Estimates, from a fitted model

Columns: ML-estimated band gap [eV]; ML-estimated high-frequency dielectric constant
Gd1.99Tb0.01O2S: 4.6 4.91
H4C5N0.9Cu0.1ClO2: 2.4 2.83
NaNiPS4 [Pnma]: 1.8 5.2
Ca2CoBiO6: 1.4 5.5
Zr0.85Hf0.15S2 [No. 164]: 1.7 7.6
Ca3Ga2P4 [Pnnm]: 1.6 8.7
P3PbS6Tl [No. 43]: 2.1 7.2
Ca1.6Sr0.4ZnWO6: 3.6 4.20